These notes report only estimates from a machine-learned model of what the named methods would give, not calculations or measurements. Some random noise has been added.

Result for a nearest-neighbor Au_i–C_i pair in Cu2O (Pn-3m), estimated HSE06 level, pair binding energy (neutral defects, isolated defects minus complex): 1.6 eV.
Evaluating the pairing energy (positive = bound) for neutral pair from neutral constituents for the bismuth–nitrogen complex (Bi_O–N_i) in anatase titanium dioxide (I41/amd) with estimated HSE06 gives about 0.90 eV.
The estimated HSE06 functional places the E$_{bind}$ (> 0 is attractive) for neutral defects for interstitial Ta next to interstitial Zr in zinc-blende GaAs (F-43m) at 1.09 eV.
Q: What is the estimated HSE06 binding energy (positive if they attract) (between neutral defects) for a defect pair of a fluorine-on-sulfur substitution and an interstitial chlorine atom (F_S–Cl_i) in 2H-WS2? A: 2.9 eV.
This section concerns a nearest-neighbor Va_Ga–Cr_i pair in CuAu-type InGaAs2 (alloy in an ordered configuration), whose binding energy (positive if they attract) (between neutral defects) in estimated HSE06 is about 4.0 eV.
As for a complex of the Si vacancy and Fe at the Si position in β-silicon nitride (P6₃/m), the binding energy for neutral pair from neutral constituents (positive means attraction) with estimated HSE06 comes out at 2.8 eV.
The binding energy of the complex (positive means attraction) for neutral pair from neutral constituents that estimated HSE06 assigns to F on Se's site next to interstitial B in 2H-WSe2 (P63/mmc) is 2.8 eV.
For the binding energy for neutral defects (> 0 is attractive) for Sb at the O position neighboring interstitial Fe (Sb(O)–Fe(i)) in rhombohedral lanthanum aluminum oxide, the estimated HSE06 value is 3.2 eV.
Property: association energy for neutral pair from neutral constituents (energy released on pairing); system: a pair made of Se replacing S and Cl at an interstitial site in cubic zinc monosulfide; estimated HSE06 value: 0.47 eV.
Estimated binding energy (positive if they attract) (between neutral defects) for a pair made of an interstitial Li atom and a substitutional S impurity at the O site in rock-salt MgO (estimated HSE06): about 0.5 eV.
The estimated HSE06 value of the defect-pair binding energy (all species neutral, positive for attraction) for Si on the Te sublattice as a nearest neighbour of one H atom adsorbed on the sheet in 1L-MoTe$_2$ is about 1.9 eV.
